Machine-learning estimates, not calculations

{"compound": "oP10-CrB4(001) covered by body-centered cubic Ta(111)", "method": "ML-r2SCAN+rVV10", "interface separation energy [J/m2]": 4.97}
{"compound": "orthorhombic Cu2GeTe3(010) covered by α-Ti3AlC2(0001)", "method": "ML-r2SCAN+rVV10", "interface separation energy [J/m2]": 2.66}
{"compound": "R-3 ZnSnF6(01-12) on Pmc21 AlGaN2(010) [wurtzite (10-10)]", "method": "ML-r2SCAN+rVV10", "interface separation energy [J/m2]": 0.84}
{"compound": "P63/mmc Tm(0001) on Fd-3m YPt2(111)", "method": "ML-r2SCAN+rVV10", "interface separation energy [J/m2]": 3.89}
{"compound": "F-43m AlP(111)B on P-3m1 Sm2O2S(0001)", "method": "ML-r2SCAN+rVV10", "interface separation energy [J/m2]": 1.23}
{"compound": "B2 TlCl(100) covered by tetragonal CaO2(001)", "method": "ML-r2SCAN+rVV10", "interface separation energy [J/m2]": 0.23}
{"compound": "monoclinic La2SiO5(010) covered by tetragonal TlInTe2(100)", "method": "ML-r2SCAN+rVV10", "interface separation energy [J/m2]": 0.48}
{"compound": "NaCl-type GdSb(100) covered by rhombohedral Ti8C5(0001)", "method": "ML-r2SCAN+rVV10", "interface separation energy [J/m2]": 2.82}
{"compound": "Pnma Ni2Si(100) on P-62m TaN(10-10)", "method": "ML-r2SCAN+rVV10", "interface separation energy [J/m2]": 3.91}
{"compound": "C15 PrPt2(111) covered by tetragonal TaO2(100)", "method": "ML-r2SCAN+rVV10", "interface separation energy [J/m2]": 2.4}
{"compound": "orthorhombic IrSi(010) covered by tetragonal PdHg(101)", "method": "ML-r2SCAN+rVV10", "interface separation energy [J/m2]": 2.62}
{"compound": "R-3m PdCoO2(01-12) on P63/mmc Zr2InN(0001)", "method": "ML-r2SCAN+rVV10", "interface separation energy [J/m2]": 4.27}
{"compound": "palmierite-type Ba3V2O8(0001) covered by orthorhombic ZrSi(001)", "method": "ML-r2SCAN+rVV10", "remark": "this method failed a lab check: work of separation", "interface separation energy [J/m2]": 1.02}
{"compound": "Pm-3m AuZn(110) on P63mc PbI2(0001) [4H polytype]", "method": "ML-r2SCAN+rVV10", "remark": "this method failed a lab check: work of separation", "interface separation energy [J/m2]": 0.31}
{"compound": "rock-salt NbN(100) covered by hexagonal LaCu2(0001)", "method": "ML-r2SCAN+rVV10", "interface separation energy [J/m2]": 2.03}
{"compound": "TaN(10-10) (P-6m2) covered by A15 W(110)", "method": "ML-r2SCAN+rVV10", "interface separation energy [J/m2]": 3.95}